Predictions of a model fitted to DFT for materials that may not exist.

orthorhombic LaOsGa2 (Cmcm, no. 63) by ML-DFT (PBEsol) -> K_0 98 GPa